These calculated values have been blurred a little, so none is exact.

Checked the approximate r²SCAN with HSE06 band edges p-type barrier height for ErSi deposited on Si (001), with Se segregation (remark: this method failed its lab check; 4f levels left out) and got 0.89 eV.
The p-type barrier height obtained with approximate r²SCAN with HSE06 band edges for Gd₃Si₅ deposited on SiGe (001) (remark: 4f levels left out) is about 0.5 eV.
Result for Er3Si5 on InP(110) (remark: this method failed a lab check: a barrier's change between two contacts on one III–V crystal; this method failed a lab check: a barrier's change between two nitrides or other such compounds on Si or Ge; 4f levels left out), approximate r²SCAN with HSE06 band edges level, p-type barrier height: about 0.8 eV.
For a system consisting of amorphous Ta₀.₉Hf₀.₁O₂.₄₅ on a ML MoS₂ substrate (remark: a learned potential made the glass; this method failed its lab check), the approximate r²SCAN with hybrid band edges Ev(semiconductor) - Ev(insulator) is 2.6 eV.
The approximate r²SCAN+rVV10 with HSE06 band edges number for the p-type barrier height of a film of MgAu (110) (Pm3̄m) on AlInP₂ (112) (P4̄m2) [zincblende (110)] (remark: this method failed a lab check: a barrier's change between two metals on one substrate) is about 1.06 eV.
Our approximate r²SCAN with hybrid band edges estimate of the Ev(semiconductor) - Ev(insulator) for amorphous Al₀.₉Pr₀.₁O₁.₅ on a 4H-SiC substrate (remark: a learned potential made the glass; 4f levels left out) is 3.3 eV.
We consider a film of Pt (110) (Fm3̄m) on VFeSb (110) (F4̄3m) (remark: this method failed a lab check: a barrier's change between two metals on one substrate), for which the approximate r²SCAN+rVV10 with HSE06 band edges p-type barrier height is 0.77 eV.
As for a TiN (100) contact to ML arsenene (remark: this method failed a lab check: a barrier's change between two contacts, against spectra), the p-type barrier height with approximate r²SCAN+rVV10 with HSE06 band edges comes out at 1.92 eV.
Approximate r²SCAN+rVV10 with HSE06 band edges puts the p-type barrier height for a Sn (100) contact to ML TiS₃ (remark: this method failed a lab check: a barrier's change between two contacts, against spectra) at about 0.9 eV.
Modelling amorphous Sc₀.₆Ga₀.₄O₁.₅ on a GaN substrate (remark: a learned potential made the glass) with approximate r²SCAN with hybrid band edges, one finds that the Ev(semiconductor) - Ev(insulator) is about 0.95 eV.
For Ti3Pd5 on Si(110) (remark: this method failed its lab check), we find the approximate r²SCAN with HSE06 band edges p-type barrier height to be about 0.5 eV.
Modelling Tb deposited on Cd₂SeTe (001) (remark: this method failed a lab check: a barrier's change between two contacts on one III–V crystal; this method failed a lab check: a barrier's change between two nitrides or other such compounds on Si or Ge; 4f levels left out) with approximate r²SCAN with HSE06 band edges, one finds that the p-type barrier height is 0.8 eV.
Estimated p-type barrier height for an Ag (110) contact to ML MoS₂ (remark: this method failed a lab check: a barrier's change between two contacts, against spectra) (approximate r²SCAN+rVV10 with HSE06 band edges): 1.25 eV.
